We used a machine-learned model to estimate what the named method would give for every value below; these are not calculations or measurements. Some random noise has been added.

With exchange and correlation described by ML-HSE06, the neutral complex binding energy for one Nb atom in an interstitial position and Li on the Si sublattice on neighbouring sites in SiGe, ordered as zinc blende (the real alloy is random) is 2.50 eV.
The entry for the Li_i defect bound to the dopant-decorated vacancy Mg2V in silicon records the ML-HSE06 sequential binding energy (energy with which the preformed neutral cluster holds one further neutral interstitial) as about 1.1 eV.
Entry for S on the Ge sublattice immediately neighbouring an interstitial Au atom in germanium: ML-HSE06 pair binding energy (energy of the isolated neutral defects minus that of the neutral pair) = 1.97 eV.
With exchange and correlation described by ML-HSE06, the binding energy for Ni occupying one Si site adjacent to Bi on a host lattice site in silicon (remark: all defects neutral) is 1.7 eV.
